Estimated by a model fitted to DFT

Calculations on lithium on the yttrium site paired with substitutional sodium on the yttrium sublattice in bixbyite Y2O3 with ML-HSE06 (remark: shallow levels aren't counted) yield a E_C − ε(-1/-2) of 4.22 eV. With ML-estimated HSE06, we obtain for the Si_O-F_i complex in monoclinic HfO2 [P21/c] (remark: shallow levels aren't counted) a +5/+3 transition level relative to the CBM (downward) of 3.71 eV. With ML-predicted HSE06, we obtain for a C atom occupying a N site paired with Te replacing a N atom in beta-Si3N4 (remark: shallow levels aren't counted) a transition level below conduction band (+1/0) of 4.09 eV. Calculations on the F_Ge-Ga_Ge pair in α-Ge with ML-estimated HSE06 (remark: shallow levels aren't counted) yield an energy of the +1/0 transition below the conduction band bottom of 0.36 eV. Calculations on a Be atom at an interstitial site next to an extra, interstitial Mn atom in monoclinic ZrO2 [P21/c] with estimated HSE06 (remark: shallow levels aren't counted) yield a +4/+3 level below the conduction band minimum of 3.01 eV. With surrogate HSE06, we obtain for Cu on Sc's site next to Re on Sc's site in C-type Sc2O3 (remark: shallow levels aren't counted) a charge transition level (0/-1) below the conduction band minimum of 2.03 eV. With ML-estimated HSE06, we obtain for a complex of S on the F site and Ta substituting for Ca in CaF2 [Fm-3m] (remark: shallow levels aren't counted) a +3/+2 thermodynamic level below the CBM of 6.73 eV. Calculations on I on Si's site next to P on Si's site in 4H-SiC with estimated HSE06 (remark: shallow levels aren't counted) yield a ε(+1/0) measured down from the conduction band edge of 0.95 eV. With ML-HSE06, we obtain for aluminum replacing a zirconium atom paired with calcium on the hafnium site in Hf0.5Zr0.5O2 in hafnia's polar orthorhombic form, with Hf and Zr in alternate (001) planes (remark: shallow levels aren't counted) a -1/-3 thermodynamic level below the CBM of 3.87 eV. With ML-predicted HSE06, we obtain for interstitial Cl next to interstitial O in sapphire (Al2O3) (remark: shallow levels aren't counted) a ε(0/-1) measured down from the conduction band edge of 4.2 eV. With ML-HSE06, we obtain for the nearest-neighbour pair of an extra Cu atom between lattice sites and one H atom in an interstitial position in α-quartz SiO2 [P3221] (remark: shallow levels aren't counted) a +3/+2 thermodynamic level below the CBM of 7.11 eV. Calculations on the O_i defect and substitutional Li on the Ga site side by side in wurtzite GaN with ML-HSE06 (remark: shallow levels aren't counted) yield a E_C − ε(+2/+1) of 3.18 eV. Calculations on F on O's site next to I on O's site in rutile TiO2 with ML-estimated HSE06 (remark: shallow levels aren't counted) yield a charge transition level (+5/+4) below the conduction band minimum of 3.18 eV. Calculations on Mn at a site normally held by Al adjacent to the Hf-on-Al substitution in wurtzite AlN with ML-estimated HSE06 (remark: shallow levels aren't counted) yield a +1/0 thermodynamic level below the CBM of 3.85 eV.